Sr2ScIn2HgF11 (C2/c, #15) / ML-DFT-r2SCAN / total (electronic + ionic) dielectric constant: 15.9
CaPtSiO5 (P212121, #19) / ML-DFT-r2SCAN / hole eff. mass: 2.99 m0
Mg2HgTe3 (Cc, #9) / ML-r2SCAN+rVV10 (remark: without LO-TO splitting) / highest optical phonon frequency at Γ: 264 cm^-1
Zr2S (Pnnm, #58), neutral Zr monovacancy (VZr), Zr-rich / ML-DFT-r2SCAN / energy of formation: 1.86 eV
V3Ir in contact with 4H-SiC (000-1) / ML-DFT-r2SCAN / energy per unit interface area: 2.07 J m-2
C15H10N2O2S (Cc, #9), S vacancy hopping, ion charge: 3, path: the easiest / ML-HSE06 on a learned potential's paths / activation barrier for hopping: 1.06 eV
BaSr2Cu9Sn6(100) surface (I-43m, #217) / ML-DFT-r2SCAN / work function Φ: 3.23 eV
C19H15N3O3 (P-1, #2) / ML-r2SCAN+rVV10 / G-modulus: 5.6 GPa
Ca22H26Cd2N8S18 (P-1, #2) / ML-r2SCAN+rVV10 / average electron effective mass: 2.19 m0
Ba0.5Pb0.5ZrO3/KTaO3 on SrZrO3(001) / an ML model of a dielectric-dependent hybrid with spin–orbit coupling (remark: this method failed a lab check) / valence-band edge of Ba0.5Pb0.5ZrO3 above that of KTaO3: 0.47 eV
amorphous Al0.9La0.1O1.5 on Si / ML-r2SCAN with hybrid band edges (remark: a learned potential made the glass; this method failed a lab check) / ΔEc (Al0.9La0.1O1.5 relative to Si): 1.74 eV
Pt2Te3 in contact with 6H-SiC (000-1) / ML-r2SCAN with HSE06 band edges (remark: this method failed a lab check) / ΦBn: 1.30 eV
ScCo2B6 (Pm, #6) / ML-DFT-r2SCAN / B0: 247 GPa
Pd3Zn(101) surface (Pnma, #62) / ML-DFT-r2SCAN / meta-GGA (r2SCAN) adsorption energy for *H: -0.58 eV
NaPrNiWO6(010) surface (P21/m, #11), from the bulk band edges / ML-DFT-HSE06 (remark: 4f levels left out) / VBM depth below vacuum: 7.36 eV
NaWPO4 (Pna21, #33) / ML-r2SCAN+U, with HSE06's ε∞ / total (electronic + ionic) dielectric constant: 8.6
amorphous Ge35B10Te20Se35 / ML-r2SCAN+rVV10 (remark: a learned potential made the glass) / energy of formation from the elements: -0.10 eV/atom
cubic CaO (100)/orthorhombic NiSi (001) / ML-r2SCAN+rVV10 (remark: this method failed a lab check) / W_sep: 1.48 J m-2
Zr2PtBi(100) surface (Pmma, #51) / ML-DFT-r2SCAN / surface energy: 0.84 J m-2
Zn2Si2AsP3 (C2, #5), Cr dopant on a Zn site (CrZn) / ML-DFT-HSE06 (remark: further charges may be stable) / E(0/-1) - E_VBM: 1.41 eV
C2H4Cl8O2Zn (C2/c) / ML-DFT-HSE06 / high-frequency dielectric constant ε∞: 2.58
amorphous Si-B-Al-O-N (cation ratio Si:B:Al = 61:31:8, N/(N+O) = 0.39) / ML-r2SCAN+rVV10 (remark: a learned potential made the glass) / density (d): 2.42 g/cm^3
Fe3Ni3P4 (Pnma) / ML-DFT-r2SCAN / plasma energy: 1.88 eV
RaCaV4P4O18 (Pnma, #62) / ML-r2SCAN+U / hole eff. mass: 14.2 m0
Cd in Ti at 500 K / ML-DFT-r2SCAN / free energy of grain boundary segregation: -0.26 eV
BaHfNb3Ni3N8(100) surface (Immm, #71) / an ML model of the study of adsorption in HSE06 (starting from r2SCAN's structures) / adsorption energy E_ads of CO calculated with the HSE06 hybrid functional: -1.55 eV
TiMo2N2(131) surface (C2/c, #15) / ML-DFT-r2SCAN / meta-GGA (r2SCAN) adsorption energy for *H: -0.74 eV
Nb in Mo at 900 K / ML-DFT-r2SCAN / free energy of grain boundary segregation: -0.11 eV
BaxSr1−xZrO3 (x = 0.5)/BaSnxTi1−xO3 (x = 0.25) heterojunction on a (001) CaSn0.25Ti0.75O3 substrate / an ML model of a dielectric-dependent hybrid with spin–orbit coupling (remark: this method failed a lab check) / conduction-band edge of BaSn0.25Ti0.75O3 above that of Ba0.5Sr0.5ZrO3: -1.48 eV
BeP4(100) surface (P21/c, #14), from the bulk band edges / ML-DFT-r2SCAN / VBM depth below vacuum: 4.72 eV
CoTa2O6 (Pbcn), at 300 K / ML-r2SCAN+U / κ_lat without phonon-isotope scattering: 5.8 W/(m·K)
Pt3Pb in contact with diamond (001) / ML-DFT-r2SCAN / energy per unit interface area: 3.88 J m-2